Rough figures, taken from calculations and perturbed at random

hexagonal GaN, F on N's site next to O on N's site by approximate HSE06 => binding energy (attraction positive) for F_N(0) + O_N(+1) → F_N–O_N(+1) 0.52 eV
α-Al2O3, nearest-neighbour pair of Ca substituting for Al and Mg substituting for Al by approximate HSE06 => defect-pair binding energy for Ca_Al(-1) + Mg_Al(-1) → Ca_Al–Mg_Al(-2) -0.25 eV
w-AlN, Sc_Al-N_i pair by approximate HSE06 => binding energy of the pair in charge state -3 0.77 eV
crystalline InGaZnO4, with Ga and Zn ordered in rows, Al on the Ga sublattice and an extra H atom between lattice sites on neighbouring sites by approximate HSE06 => binding energy for E_F pinned at the conduction band's bottom 0.19 eV
beta-Ga2O3 (C2/m), complex of a Cl atom occupying an O site and F on the O site by approximate HSE06 => binding energy for E_F pinned at the conduction band's bottom -0.3 eV
Hf0.5Zr0.5O2 in hafnia's polar orthorhombic form, with Hf and Zr in alternate (001) planes, complex of the Sr_Hf substitutional defect and substitutional W on the Hf site at nearest-neighbour separation by approximate HSE06 => binding energy (positive if they attract) (Sr_Hf(-2) + W_Hf(+2) → Sr_Hf–W_Hf(0)) 0.85 eV
zinc-blende GaAs, Te on As's site next to Zn on Ga's site by approximate HSE06 => charge-conserving binding energy for Te_As(+1) + Zn_Ga(-1) → Te_As–Zn_Ga(0) 0.23 eV
monoclinic HfO2, N replacing an O atom beside substitutional C on the O sublattice by approximate HSE06 (remark: a level of C_O–N_O may be missing) => binding energy (positive if they attract) (between neutral defects) 2.97 eV
monoclinic ZrO2 (P21/c), Sr_Zr-Ta_Zr complex by approximate HSE06 (remark: the host may rearrange around Sr_Zr(0)) => binding energy (positive if they attract) (between neutral defects) 3.43 eV
4H-SiC (P63mc), phosphorus in place of one carbon atom beside a P_C substitution by approximate HSE06 => complex binding energy with E_F at the conduction band's bottom -0.58 eV
argutite (GeO2), As on Ge's site next to As on Ge's site by approximate HSE06 => binding energy of the +2 complex -0.21 eV
α-quartz SiO2, nearest-neighbour configuration of one N atom in place of a host O atom and a single C atom replacing O by approximate HSE06 => binding energy (positive if they attract) (C_O(0) + N_O(0) → C_O–N_O(0)) 2.65 eV
silicon, Ga on Si's site next to interstitial Li by approximate HSE06 => binding energy (Fermi level at the conduction band's bottom) 0.6 eV
cubic ZnS, vacancy on the S site beside a missing S atom by approximate HSE06 => pair binding energy at total charge -2 0.87 eV
β-Si3N4, nearest-neighbor pair of a hydrogen atom at an interstitial site and titanium replacing a silicon atom by approximate HSE06 => stabilization energy of the pair in Ti_Si(0) + H_i(-1) → Ti_Si–H_i(-1) 0.98 eV
wurtzite ZnO (P63mc), nearest-neighbor pair of a V_O vacancy and Li substituting for Zn by approximate HSE06 (remark: a level of Li_Zn(0) may be missing; Li_Zn probably holds its hole too weakly here) => Fermi-level-dependent binding energy at the valence band's top 1.51 eV